Estimated by a model fitted to DFT

Task: estimate the estimated DFT-HSE06 result for the W_Hf–Zr_Hf pair in ferroelectric orthorhombic hafnia.
Answer: binding energy (positive if they attract) (W_Hf(+1) + Zr_Hf(0) → W_Hf–Zr_Hf(+1)) 0.03 eV

Q: What does estimated DFT-HSE06 give for the La_Ga–Mo_Ga pair in wurtzite gallium nitride (space group P6_3mc)?
A: The binding energy (positive if they attract) (La_Ga(0) + Mo_Ga(+2) → La_Ga–Mo_Ga(+2)) is 0.25 eV.

Q: What does estimated DFT-HSE06 give for the Cd_Si–K_Si pair in 4H-silicon carbide (space group P6_3mc)?
A: The binding energy (positive if they attract) (Cd_Si(-1) + K_Si(-1) → Cd_Si–K_Si(-2)) is 0.52 eV.

Task: estimate the ML-predicted DFT-HSE06 result for the Al_Ga–W_Ga pair in beta-gallium(III) oxide (space group C2/m).
Answer: binding energy (positive if they attract) (Al_Ga(0) + W_Ga(+2) → Al_Ga–W_Ga(+2)) -0.05 eV

Task: estimate the estimated DFT-HSE06 result for the Be_i–C_i pair in bixbyite indium(III) oxide.
Answer: binding energy (positive if they attract) (between neutral defects) 1.34 eV

Q: What does ML-predicted DFT-HSE06 give for La on Ga's site next to Y on Ga's site in InGaZnO4 (space group P2/m) (an ordered alloy)?
A: The binding energy (positive if they attract) (La_Ga(+1) + Y_Ga(+1) → La_Ga–Y_Ga(+2)) is 0.1 eV.

Task: estimate the ML-DFT-HSE06 result for Ga on Ge's site next to interstitial Ni in diamond-cubic Ge (space group Fd-3m).
Answer: binding energy (positive if they attract) (Ga_Ge(-1) + Ni_i(0) + h⁺ → Ga_Ge–Ni_i(0)) 0.39 eV

Q: What does surrogate DFT-HSE06 give for the B_Si–V_Si pair in alpha-quartz silica (space group P3_221)?
A: The binding energy (positive if they attract) (B_Si(-1) + v_Si(-1) → B_Si–v_Si(-2)) is 0.37 eV.

Task: estimate the estimated DFT-HSE06 result for the As_In–Si_In pair in cubic indium phosphide (space group F-43m).
Answer: binding energy (positive if they attract) (Fermi level at the conduction band's bottom) 0.19 eV

Q: What does estimated DFT-HSE06 give for the I_N–Si_N pair in h-boron nitride?
A: The binding energy (positive if they attract) (I_N(+2) + Si_N(+1) → I_N–Si_N(+3)) is -0.87 eV.

Task: estimate the estimated DFT-HSE06 result for oxygen-site fluorine paired with the vanadium interstitial in theta-aluminum oxide.
Answer: binding energy (positive if they attract) (F_O(-1) + vanadium_i(-1) → F_O–vanadium_i(-2)) 1.28 eV

Task: estimate the surrogate DFT-HSE06 result for Se on Si's site next to interstitial Co in diamond cubic Si (space group Fd-3m).
Answer: binding energy (positive if they attract) (Se_Si(0) + Co_i(0) → Se_Si–Co_i(0)) 0.63 eV

Q: What does estimated DFT-HSE06 give for the Ba_Al–Si_N pair in wurtzite aluminum nitride?
A: The binding energy (positive if they attract) (Ba_Al(-1) + Si_N(+1) → Ba_Al–Si_N(0)) is 1.67 eV.

Task: estimate the surrogate DFT-HSE06 result for the Si_La–Sn_La pair in hexagonal lanthana (space group P-3m1).
Answer: binding energy (positive if they attract) (Si_La(-1) + Sn_La(-1) → Si_La–Sn_La(-2)) 0.52 eV